Estimates, from a fitted model

For each compound: ML-estimated elastic constant c11 [GPa]; ML-estimated room-temperature thermal conductivity [W/(m K)]; ML-estimated formation enthalpy [eV/atom]; ML-estimated Debye temperature [kelvins]
NaFe2NiF9 110 2.83 -2.6 403
Ge0.99Si0.01O2 (P3121, no. 152) 65 9.4 -1.9 358
NaCl2 26 1.26 -1.4 210
BaMgO6Si2 180 2.54 -3.3 475